Estimated by a model fitted to DFT

1. β-Ga2O3 (C2/m), single As atom replacing O and S at a site normally held by O side by side: surrogate HSE06 (remark: shallow levels aren't counted) +5/+3 level relative to the VBM 1.05 eV
2. crystalline InGaZnO4, with Ga and Zn ordered in rows, substitutional I on the O site adjacent to one Si atom in place of a host O atom: ML-estimated HSE06 binding energy for I_O(+1) + Si_O(+6) → I_O–Si_O(+7) -1.24 eV
3. silicon, Co_Si–V_Si pair with charge -2: surrogate r2SCAN migration barrier 1.32 eV
4. ceria (CeO2) (Fm-3m), substitutional Sb on the Ce sublattice paired with a vacant Ce site: ML-HSE06 binding energy with pair and constituents neutral 2.21 eV
5. bixbyite Sc2O3, one Ga atom in place of a host Sc atom next to the F-on-O substitution: ML-HSE06 binding energy (positive if they attract) (F_O(+1) + Ga_Sc(0) → F_O–Ga_Sc(+1)) 0.23 eV
6. 4H-SiC, Pt at a C site paired with interstitial Fe: surrogate HSE06 Fermi-level-dependent binding energy at the valence band's top -0.74 eV
7. monoclinic HfO2 (P21/c), complex of nitrogen replacing an oxygen atom and tin at a hafnium site: estimated HSE06 (remark: shallow levels aren't counted) E(-1/-3) − E_VBM 4.99 eV
8. zinc-blende GaSb, nearest-neighbour configuration of B at a site normally held by Ga and a single Se atom replacing Sb: ML-predicted HSE06 (remark: shallow levels aren't counted) location of ε(+1/0) above the valence band edge 0.72 eV
9. zircon, ZrSiO4, Fe in interstitial configuration [+1]: ML-HSE06 kinetic barrier to long-range diffusion 0.39 eV
10. cuprite Cu2O, interstitial Cr with charge +1: ML-predicted r2SCAN energy barrier for diffusion (excluding formation) 0.5 eV
11. diamond (C), Ge on C's site next to a vacancy of C: estimated HSE06 pair binding energy for a Fermi level at the conduction band's bottom 8.46 eV
12. α-Al2O3, single F interstitial and one P atom in place of a host O atom side by side: ML-HSE06 binding energy (positive if they attract) (P_O(-1) + F_i(-1) → P_O–F_i(-2)) 0.09 eV
13. zinc-blende GaAs, Ba on Ga's site next to Ga on As's site: ML-estimated HSE06 E_B (neutral) 1 eV
14. rutile TiO2 (P42/mnm), nearest-neighbour pair of the As_O substitutional defect and the N_i defect: ML-predicted HSE06 binding energy evaluated at mid-gap 0.85 eV
15. Y3Al5O12, +2 state of S in interstitial configuration, garnet: ML-predicted r2SCAN migration barrier 1.22 eV
16. ZrO2 (P21/c), interstitial Cr diffusion, monoclinic, charge +6: estimated r2SCAN migration barrier 2.12 eV
17. cubic BN, vacant N site directly beside a single La atom replacing B: ML-HSE06 (remark: shallow levels aren't counted) transition level for +1/0 relative to the VBM 3.73 eV
18. wurtzite ZnO, Y on Zn's site next to interstitial H: ML-HSE06 binding energy for E_F pinned at the valence band's top -0.4 eV
19. zinc-blende InP (F-43m), nearest-neighbor pair of a lithium interstitial and cadmium in place of one indium atom: estimated HSE06 binding energy (positive if they attract) (Cd_In(-1) + Li_i(+1) → Cd_In–Li_i(0)) 0.43 eV
20. rhombohedral LaAlO3 (R-3c), Si on Al's site next to Y on Al's site: ML-HSE06 (remark: shallow levels aren't counted) energy of the +2/+1 transition above the valence band top 0.19 eV
21. Hf0.5Zr0.5O2 in hafnia's polar orthorhombic form, with Hf and Zr in alternate (001) planes, nearest-neighbor pair of a vacant O site and P in place of one O atom: ML-predicted HSE06 binding energy associated with P_O(+1) + v_O(+2) → P_O–v_O(+3) 0.94 eV
22. tetragonal SrTiO3, 1NN complex of an interstitial Mn atom with the C_O substitutional defect: estimated HSE06 defect-pair binding energy for C_O(+4) + Mn_i(+2) → C_O–Mn_i(+6) 0.01 eV
23. rutile SnO2, In occupying one Sn site as a nearest neighbour of a single In atom replacing Sn: ML-estimated HSE06 binding energy for In_Sn(0) + In_Sn(0) → In_Sn–In_Sn(0) 0.73 eV
24. quartz-type GeO2, nearest-neighbor pair of Mg at a Ge site and Cl on the O site: ML-HSE06 (remark: shallow levels aren't counted) transition level above valence band (+2/+1) 0.32 eV